Surrogate-model predictions

Task: estimate the ML-estimated HSE06 result for Al-site Zn paired with a Na interstitial in alpha-Al2O3.
Answer: binding energy (positive if they attract) (between neutral defects) 7.7 eV

Task: estimate the estimated HSE06 result for Mg-site Al paired with a vanadium interstitial in rocksalt MgO.
Answer: binding energy (positive if they attract) (Al_Mg(+1) + vanadium_i(+2) → Al_Mg–vanadium_i(+3)) -0.64 eV

Task: estimate the ML-predicted HSE06 result for Hf-site Ba paired with Hf-site Na in baddeleyite-type HfO2.
Answer: binding energy (positive if they attract) (Fermi level at mid-gap) -0.73 eV

Task: estimate the ML-predicted HSE06 result for As on Zr's site next to a vacancy of O in HfZrO4 in Pc (an ordered alloy).
Answer: binding energy (positive if they attract) (between neutral defects) 2.16 eV

Q: What does surrogate HSE06 give for an O-site vacancy paired with a Na interstitial in α-quartz SiO2?
A: The binding energy (positive if they attract) (v_O(0) + Na_i(-1) → v_O–Na_i(-1)) is 0.97 eV.

Q: What does surrogate HSE06 give for a Be interstitial paired with a H interstitial in zincblende GaAs in No. 216?
A: The binding energy (positive if they attract) (Fermi level at the conduction band's bottom) is 1.23 eV.

Q: What does ML-HSE06 give for B on Zn's site next to Hf on Zn's site in zinc-blende ZnSe in F-43m?
A: The binding energy (positive if they attract) (B_Zn(+1) + Hf_Zn(0) → B_Zn–Hf_Zn(+1)) is 0.47 eV.

Task: estimate the estimated HSE06 result for Ga-site Ge paired with Ga-site La in α-GaN.
Answer: binding energy (positive if they attract) (Fermi level at mid-gap) 0.11 eV

Task: estimate the ML-HSE06 result for Si-site S paired with Si-site Sc in 4H-SiC.
Answer: binding energy (positive if they attract) (S_Si(+2) + Sc_Si(-1) → S_Si–Sc_Si(+1)) 1.17 eV

Task: estimate the surrogate HSE06 result for In-site As paired with a F interstitial in zincblende InP.
Answer: binding energy (positive if they attract) (As_In(+1) + F_i(-1) → As_In–F_i(0)) 0.52 eV

Q: What does estimated HSE06 give for Ag on Si's site next to Ag on Si's site in diamond cubic Si in Fd-3m?
A: The binding energy (positive if they attract) (Ag_Si(-1) + Ag_Si(-1) → Ag_Si–Ag_Si(-2)) is 1.55 eV.

Q: What does ML-predicted HSE06 give for a vanadium interstitial paired with a vanadium interstitial in sinoite (Si2N2O)?
A: The binding energy (positive if they attract) (Fermi level at the conduction band's bottom) is 0.55 eV.

Task: estimate the ML-predicted HSE06 result for Ca on W's site next to Zr on W's site in 2H-WSe2 in P63/mmc.
Answer: binding energy (positive if they attract) (Ca_W(0) + Zr_W(0) → Ca_W–Zr_W(0)) 0.91 eV

Task: estimate the estimated HSE06 result for As-site Se paired with an As-site vacancy in zincblende AlAs in No. 216.
Answer: binding energy (positive if they attract) (Fermi level at the conduction band's bottom) 0.68 eV

Task: estimate the ML-predicted HSE06 result for Al-site Ti paired with an O-site vacancy in rhombohedral perovskite LaAlO3.
Answer: binding energy (positive if they attract) (Ti_Al(0) + v_O(0) → Ti_Al–v_O(0)) 0.36 eV

Q: What does ML-estimated HSE06 give for a Fe interstitial paired with a N interstitial in C in No. 227?
A: The binding energy (positive if they attract) (Fe_i(+1) + N_i(-1) → Fe_i–N_i(0)) is 3.67 eV.

Q: What does surrogate HSE06 give for Zn-site Hf paired with a Li interstitial in wurtzite ZnO in No. 186?
A: The binding energy (positive if they attract) (between neutral defects) is -0.93 eV.

Task: estimate the surrogate HSE06 result for O-site N paired with O-site N in A-type La2O3.
Answer: binding energy (positive if they attract) (N_O(0) + N_O(+2) → N_O–N_O(+2)) 2.2 eV

Q: What does estimated HSE06 give for Ti-site Ni paired with Ti-site W in anatase (TiO2)?
A: The binding energy (positive if they attract) (between neutral defects) is 4.05 eV.

Task: estimate the ML-predicted HSE06 result for B-site Lu paired with B-site Si in zincblende BAs.
Answer: binding energy (positive if they attract) (Fermi level at the valence band's top) -0.04 eV

Q: What does ML-predicted HSE06 give for a vanadium substitutional paired with a Cl interstitial in diamond-cubic Ge in No. 227?
A: The binding energy (positive if they attract) (vanadium_Ge(+1) + Cl_i(+1) → vanadium_Ge–Cl_i(+2)) is 0.52 eV.

Task: estimate the ML-HSE06 result for Si-site C paired with a C interstitial in zincblende SiGe (long-range-ordered alloy).
Answer: binding energy (positive if they attract) (Fermi level at mid-gap) 1.35 eV

Q: What does ML-predicted HSE06 give for Ga-site P paired with an O-site vacancy in InGaZnO4 in No. 10 (long-range-ordered alloy)?
A: The binding energy (positive if they attract) (between neutral defects) is 0.34 eV.

Task: estimate the surrogate HSE06 result for Mo-site Nb paired with a F interstitial in molybdenite (MoS2) in No. 194.
Answer: binding energy (positive if they attract) (between neutral defects) 0.02 eV